According to ML-r2SCAN+rVV10, amorphous tin oxynitride (SnO0.332N1.112) (remark: a learned potential made the glass) has a density of 6.46 g/cm³. At the ML-r2SCAN+rVV10 level, amorphous In17Ge15Te41Se27 (remark: a learned potential made the glass) shows a density of 5.37 g/cm³. At the ML-DFT-r2SCAN level, Fe0.69B0.25Ti0.06 metallic glass (remark: a learned potential made the glass) shows a density of 7.03 g/cm³. At the ML-r2SCAN+rVV10 level, a-B0.66Si0.34O1.67 (remark: a learned potential made the glass) shows a density of 2.05 g/cm³. According to ML-r2SCAN+rVV10, amorphous tungsten aluminum silicon oxynitride (W0.57Al0.35Si0.08O1.004N0.927) (remark: a learned potential made the glass) has a density of 6.67 g/cm³. According to ML-DFT-r2SCAN, Fe0.58B0.23Hf0.19 metallic glass (remark: a learned potential made the glass) has a density of 9.50 g/cm³. According to ML-r2SCAN+rVV10, a-B0.49Ta0.26K0.25O1.51 (remark: a learned potential made the glass) has a density of 4.03 g/cm³. At the ML-r2SCAN+rVV10 level, a-Al0.35In0.36Sn0.29O1.65 (remark: a learned potential made the glass) shows a density of 5.71 g/cm³.